ML estimates

Crystal & Space group & Case & Functional & Remark & Acceptor ionization energy (-/0) [eV] \\
\hline
Cu2Al2Se3S & C2 & Mg on Al's site & ML-DD-RSH-CAM & further charges may be stable & 0.48 \\
YBiO$_3$ & Pnma, #62 & C-on-O substitution & ML-r2SCAN with HSE06 band edges & further charges may be stable & 1.89 \\
Zn(NH3)TiO3 & Pna21 & N on O's site & ML-HSE & further charges may be stable & 2.10 \\
GeO & Pca2$_1$, #29 & N-on-O substitution & ML-DD-RSH-CAM & further charges may be stable & 0.77 \\
S2O3F2 & P1 & interstitial O & ML-DD-RSH-CAM & further charges may be stable & 4.70 \\
PrBS$_3$ & Pna2$_1$, #33 & Be-on-B substitution & ML-HSE & further charges may be stable; 4f levels left out & 0.56 \\
Y$_2$O$_3$ & Ia$\bar{3}$, #206 & Zr-on-Y substitution & ML-r²SCAN & further charges may be stable & 5.19 \\
BiSc(BO$_3$)$_2$ & R$\bar{3}$, #148 & N-on-O substitution & ML-r2SCAN with HSE06 band edges & further charges may be stable & 1.58 \\